Values estimated by a neural network for known or invented materials (not simulated directly)

- Al1 Ge1 N3 Sr1 (Cc), (010) surface plane: ML-r2SCAN IP 4.29 eV
- Ba2 Pb1 S4 Sr1 (R-3m), (01-12) surface plane: ML-r2SCAN IP 4.25 eV
- Al3 Mg1 Sc3 Se12 Sr2 (R3m), (11-20) surface plane: ML-r2SCAN+rVV10 IP 5.60 eV
- Mg1 N1 Na1 (Pbca), (001) surface plane: ML-r2SCAN IP 2.25 eV
- Cl2 Cs1 Ga1 O1 (Pbcm), (120) surface plane: ML-r2SCAN IP 6.80 eV
- In1 La5 S8 (I-4), (100) surface plane: ML-r2SCAN+rVV10 IP 4.33 eV
- Bi2SrO4 (P4/ncc), (001) surface: ML-r2SCAN IP 4.84 eV
- tin diselenide (Ibam), (110) surface plane: ML-r2SCAN IP 6.28 eV
- ordered Hg0.25Zn0.75Te (P3m1), (11-20) surface plane: ML-r2SCAN+rVV10 IP 5.32 eV
- Ac3 O6 Sc1 (Ia-3), (111) surface plane: ML-r2SCAN IP 4.52 eV
- Ba5 Hg1 O66 Ta24 (P321), (01-11) surface plane: ML-r2SCAN IP 6.83 eV
- Bi2 Er1 Fe3 O9 (P-3m1), (11-20) surface plane: ML-r2SCAN (remark: 4f levels left out) IP 5.58 eV
- Cu3 S2 Se2 Ta1 (Cmm2), (110) surface plane: ML-r2SCAN IP 4.73 eV
- yttrium orthoferrite (Pnma), (201) surface plane: ML-r2SCAN+U IP 5.78 eV
- cesium strontium bromide (Pnma), (100) surface plane: ML-r2SCAN+rVV10 IP 6.71 eV
- Ga5As3S3 (I212121), (101) surface: ML-r2SCAN+rVV10 IP 5.86 eV